Surrogate-model predictions

surrogate HSE06 run on monoclinic zirconium(IV) oxide, defect pair of an In-on-Zr substitution and a Mg-on-Zr substitution (InZr–MgZr) finished: complex binding energy (energy cost of separating the pair) for (In(Zr)-Mg(Zr))^{2+} formed from In(Zr)^{+} + Mg(Zr)^{+} = 0.65 eV
surrogate HSE06 run on 4H-carborundum, defect pair of a Cu interstitial and a F interstitial (Cu(i)–F(i)) finished: complex binding energy (energy cost of separating the pair) for (Cu(i)-F(i))^{2+} formed from Cu(i)^{+} + F(i)^{+} = 0.08 eV
surrogate HSE06 run on zincblende gallium monoarsenide, defect pair of a vacancy on the As sublattice and a Li interstitial (V(As)–Li(i)) finished: complex binding energy (energy cost of separating the pair) for (V(As)-Li(i))^{2-} formed from V(As)^{-} + Li(i)^{+} + 2 e⁻ = 0.98 eV
surrogate HSE06 run on theta-Al2O3 [C2/m], Mg on Al's site next to interstitial Co finished: complex binding energy (energy cost of separating the pair) for p-type limit, EF = Ev = 0.66 eV
ML-HSE06 run on Si2N2O [Cmc21], interstitial Mn next to interstitial Mn finished: complex binding energy (energy cost of separating the pair) for (Mn(i)-Mn(i))^{2+} formed from Mn(i)^{+} + Mn(i)^{+} = 0.34 eV
ML-estimated HSE06 run on β-Ga2O3 [C2/m], Ca on Ga's site next to Cd on Ga's site finished: complex binding energy (energy cost of separating the pair) for (Ca(Ga)-Cd(Ga))^{+} formed from Ca(Ga)^{0} + Cd(Ga)^{+} = 0.37 eV
surrogate HSE06 run on 2H-aluminium nitride, defect pair of a Re-on-Al substitution and a Si-on-N substitution (ReAl–SiN) finished: complex binding energy (energy cost of separating the pair) for (Re(Al)-Si(N))^{+} formed from Re(Al)^{+} + Si(N)^{0} = 2.34 eV
surrogate HSE06 run on wurtzite GaN [P63mc], C on N's site next to interstitial Ni finished: complex binding energy (energy cost of separating the pair) for (C(N)-Ni(i))^{-} formed from C(N)^{-} + Ni(i)^{0} = 0.38 eV
estimated HSE06 run on ordered Hf0.5Zr0.5O2 [Pc, monoclinic], defect pair of a Sr-on-Hf substitution and a Li interstitial (Sr(Hf)–Li(i)), alloy with ordered site occupancy finished: complex binding energy (energy cost of separating the pair) for (Sr(Hf)-Li(i))^{3-} formed from Sr(Hf)^{2-} + Li(i)^{-} = 0.22 eV
surrogate HSE06 run on diamond cubic elemental silicon, defect pair of a vacancy and a vanadium interstitial finished: complex binding energy (energy cost of separating the pair) for (V(Si)-vanadium(i))^{0} formed from V(Si)^{-} + vanadium(i)^{+} = 2.79 eV
ML-predicted HSE06 run on beta-trisilicon tetranitride [P63/m, hexagonal], nitrogen–silicon divacancy (VN–VSi) finished: complex binding energy (energy cost of separating the pair) for (V(N)-V(Si))^{-} formed from V(N)^{+} + V(Si)^{2-} = 4.06 eV
ML-estimated HSE06 run on h-BN [P63/mmc], C on N's site next to interstitial F finished: complex binding energy (energy cost of separating the pair) for (C(N)-F(i))^{0} formed from C(N)^{0} + F(i)^{0} = 2.72 eV
estimated HSE06 run on periclase (magnesium monoxide), defect pair of an Y-on-Mg substitution and a Cu interstitial (Y(Mg)–Cu(i)) finished: complex binding energy (energy cost of separating the pair) for EF = Ev + Eg/2 = -0.32 eV
surrogate HSE06 run on HfO2 (hafnium(IV) oxide) [Pca21, orthorhombic], defect pair of a Na-on-Hf substitution and a W-on-Hf substitution (NaHf–WHf) finished: complex binding energy (energy cost of separating the pair) for (Na(Hf)-W(Hf))^{7-} formed from Na(Hf)^{3-} + W(Hf)^{4-} = -1.39 eV
estimated HSE06 run on wurtzite ZnO [P63mc], Ta on Zn's site next to interstitial Zn finished: complex binding energy (energy cost of separating the pair) for (Ta(Zn)-Zn(i))^{2+} formed from Ta(Zn)^{+} + Zn(i)^{2+} + e⁻ = -0.19 eV
surrogate HSE06 run on zincblende indium monophosphide, defect pair of a Sc-on-In substitution and an Y-on-In substitution (ScIn–YIn) finished: complex binding energy (energy cost of separating the pair) for (Sc(In)-Y(In))^{0} formed from Sc(In)^{0} + Y(In)^{0} = -0.01 eV